| Crystal | Space group | Theory | V/N [Å³ per atom] |
|---|---|---|---|
| Pd₈Te₂Sn | #12 | ML-r²SCAN | 17.3 |